Surrogate-model predictions (not simulated directly).

[ML-r2SCAN meta-GGA] Co2 Dy6 In1 (001) surface (Immm, #71): vacuum work function = 3.04 eV
[ML-r2SCAN+rVV10] Ga1 S4 Sc2 (111) surface (Fddd, #70): vacuum work function = 4.60 eV